Estimated by a model fitted to DFT

[surrogate r2SCAN+rVV10] CuAu(101) on C-ended Ti3AlC(111) (antiperovskite structure) (remark: this method has passed no lab check, and failed one on pairs that react): interfacial work of separation = 2.99 J/m^2
[surrogate r2SCAN+rVV10] NaAlF4(010) covered by YCu5(0001) (remark: this method failed a lab check: work of separation): interfacial work of separation = 0.42 J/m^2
[surrogate r2SCAN+rVV10] SiC(100) (F-43m) covered by CaSc2O4(001): interfacial work of separation = 2.06 J/m^2
[surrogate r2SCAN+rVV10] Pnma PdSi(101) on I4/mcm Ni2B(101): interfacial work of separation = 3.55 J/m^2
[surrogate r2SCAN+rVV10] hexagonal Si3N4(0001) covered by Ag3PS4(010): interfacial work of separation = 1.37 J/m^2
[surrogate r2SCAN+rVV10] LaCu2(10-11) covered by Zr3Ge(100): interfacial work of separation = 2.53 J/m^2
[surrogate r2SCAN+rVV10] Ca3GeO(121) covered by cubic ZnS(110): interfacial work of separation = 1.39 J/m^2
[surrogate r2SCAN+rVV10] CuAu(101) on V-ended V3Si(001) (A15 structure) (remark: this method has passed no lab check, and failed one on pairs that react): interfacial work of separation = 3.15 J/m^2
[surrogate r2SCAN+rVV10] K3P(10-10) covered by Ta2O5(100): interfacial work of separation = 0.77 J/m^2
[surrogate r2SCAN+rVV10] R-3m BaNiF6(11-20) on I4/mmm Sr3Ti2O7(001): interfacial work of separation = 0.92 J/m^2
[surrogate r2SCAN+rVV10] FePt(001) covered by LaRu2(100): interfacial work of separation = 4.21 J/m^2
[surrogate r2SCAN+rVV10] Pm-3m PdCu3(100) on Pm-3n Nb3Pt(100): interfacial work of separation = 4.27 J/m^2